Output of a DFT surrogate for materials that may not exist (not calculations).

tetragonal Ga2ZnRu2 in P4/mbm, tetragonal; ML-r2SCAN meta-GGA; E_f -0.23 eV atom⁻¹